Surrogate-model predictions

Pm3̄m FeRh (100)/P4₂/n Zr₃Si (100) interface by ML-predicted r2SCAN+rVV10 → work of separation 3.7 J/m²
P63/mmc CrSb(10-10) on P63/mmc WSe2(0001) by ML-predicted r2SCAN+rVV10 (remark: this method failed a lab check: work of separation) → work of separation 0.28 J/m²
C2/c Y₂GeO₅ (101̄)/R3̄m BaGeF₆ (112̄0) interface by ML-predicted r2SCAN+rVV10 → work of separation 0.77 J/m²
P4/nmm TaMoN (001)/P6₃/mmc Hf (101̄1) interface by ML-predicted r2SCAN+rVV10 → work of separation 3.28 J/m²
P6322 Ni3N(0001) on Im-3m Nb(110) by ML-predicted r2SCAN+rVV10 → work of separation 5.44 J/m²
Pm-3n V3Si(110) on Pm-3m Ca3BiN(110) by ML-predicted r2SCAN+rVV10 (remark: this method failed a lab check: work of separation) → work of separation 2.58 J/m²
Pm-3n Mo3Si(110) on Pnma SrZrO3(001) by ML-predicted r2SCAN+rVV10 (remark: this method failed a lab check: work of separation) → work of separation 2.07 J/m²
P2₁3 FeSi (100)/R3̄m BaNiF₆ (112̄0) interface by ML-predicted r2SCAN+rVV10 → work of separation 2.59 J/m²
interface between Sn (100) and SrSnO₃ (001) by ML-predicted r2SCAN+rVV10 (remark: this method failed a lab check: a work of adhesion's change between two substrates) → work of separation 1.17 J/m²
Pnnm Pd2B(101) on I4/mmm RbAgO(101) by ML-predicted r2SCAN+rVV10 (remark: this method failed a lab check: work of separation) → work of separation 0.83 J/m²
F4̄3m BeS (111)B/R3̄m RbHoO₂ (0001) interface by ML-predicted r2SCAN+rVV10 → work of separation 0.35 J/m²
Pm-3m HoHg(100) on Pm-3n Nb3Sn(110) by ML-predicted r2SCAN+rVV10 → work of separation 3.38 J/m²